formula, symmetry, functional, result
SbAuSe2S, P-1, ML-r²SCAN+rVV10 shifted to the HSE06 gap, threshold energy for direct absorption of 10 per micrometer 1.67 eV
Rb2BaCr2O8, "R-3m, No. 166", ML-r²SCAN shifted to the HSE06 gap, "n (E ∥ c, λ = 589 nm) 1.98"